Q: What does ML-HSE give for Ti<sub>12</sub>Te<sub>2</sub>PSe<sub>16</sub>S<sub>8</sub> (#1)?
A: The estimated VBM–CBM gap is 0.18 eV.

Task: estimate the ML-r2SCAN+rVV10 with HSE06 band edges result for FeSe<sub>2</sub> (101) on RbF (100).
Answer: E<sub>v</sub>(FeSe<sub>2</sub>) - E<sub>v</sub>(RbF) 2.11 eV